Estimates, from a fitted model

Columns: ML-estimated energy of formation [eV/atom]; ML-estimated highest zone-centre phonon frequency [THz]
TlP3O8 | -2.20 39.4
Ag2GePt | -0.13 5.82
BaLaNdO4 | -3.49 16.9
Cr4Co2SiO10 | -2.28 24.5
PrTe2S | -1.32 7.54
SmSi2O5Cl | -3.27 32.4
Hg6Ge2O7 | -1.00 21.5
Co3S2 | -0.41 11.4